- GeS₂ (No. 166): ML-r2SCAN and r2SCAN+rVV10 static dielectric constant κ 15.3